Rough figures, taken from calculations and perturbed at random

## α-quartz SiO2 (P3221), Mg-on-Si substitution immediately neighbouring P substituting for Si
approximate HSE06 results
energy released by the reaction Mg_Si(-1) + P_Si(+1) → Mg_Si–P_Si(0): 2.14 eV

## 4H-SiC, Be_Si substitution paired with P at a Si site
approximate HSE06 results
binding energy (positive if they attract) (Fermi level at mid-gap): 0.87 eV

## InGaZnO4 (P2/m), Li_Zn-W_In complex, an ordered alloy
approximate HSE06 results
pair binding energy (Li_Zn(-1) + W_In(+1) → Li_Zn–W_In(0)): 0.51 eV

## zircon, ZrSiO4, complex of an O vacancy and a vacancy on the Zr site
approximate HSE06 results
remark: the host may rearrange around v_O–v_Zr(+3); v_O–v_Zr(+3) may not be converged; the host may rearrange around v_Zr(+1); a lower state of v_Zr(+1) may be missing
binding energy evaluated at the valence band's top: 1.12 eV